Estimated by a model fitted to DFT

formula	case	theory	binding energy for Ag_Hf(0) + Cu_i(+2) → Ag_Hf–Cu_i(+2) [eV]
monoclinic HfO2	complex of interstitial Cu and the Ag-on-Hf substitution at nearest-neighbour separation	estimated HSE06	0.99